Estimates, from a fitted model

# ML-estimated phonon thermal conductivity [W/mK]; ML-estimated bulk modulus [gigapascals]; ML-estimated total thermal conductivity [W/(m K)]; ML-estimated Young's modulus [gigapascals]
As3Cd3SbSr3 is 1.25 46.7 1.28 68
Cr1.5Fe0.5As is 6.5 118 4.53 150
Ta0.85FeSb0.2As0.8 is 11.0 183 7.5 250
CuIn0.8Cr0.2Se2 is 2.30 55 1.79 55
BiLiPd is 1.45 73 25.8 53
Br0.356La0.534Os4Sb12.02 is 1.56 102 1.94 140
Ba0.995Ta0.005Se is 6.0 41.8 4.90 57
PbVN3 is 5.8 67 6.0 90
Sb6SnZn (Im-3) is 1.76 42.7 6.2 59
NiSb2Se is 2.64 74 15.4 90
Ba2GeRb2S5 is 0.65 27.3 0.80 34
Mn2Ni10Y is 7.0 162 21.9 200
GeTe4Tl2Zn is 0.397 22.9 0.53 29
Cu0.01Bi1.3As0.7Te2S is 0.63 40.6 0.68 48
Pd2Sb2ScTi is 5.3 106 4.21 120
Yb0.9212Sr0.0188Fe4Sb12.07 is 1.23 90 1.52 130
Ga4Na2S7 is 2.38 30.4 2.04 40
La0.89Fe3.9Ni0.1Sb12.02 (Im-3) is 1.45 91 1.75 140
CaP2Mo2 is 8.7 113 25.4 180
ReOS is 37.1 188 18.8 240